Estimated by a model fitted to DFT

[surrogate r²SCAN+rVV10] P21/m ZrTe3(10-1) on Fd-3m LaNi2(100): work of separation = 2.4 J/m²
[surrogate r²SCAN+rVV10] cubic holmium monotelluride (100)/cubic LiAlGe(110) interface (remark: this method failed a lab check: work of separation): work of separation = 1 J/m²
[surrogate r²SCAN+rVV10] P63/mmc Hf3Al3C5(0001) on Cmc21 BaMgF4(010) (remark: this method failed a lab check: work of separation): work of separation = 1 J/m²
[surrogate r²SCAN+rVV10] Cmcm VB(001) on P-3m1 SrMg2As2(0001) (remark: this method failed a lab check: work of separation): work of separation = 2 J/m²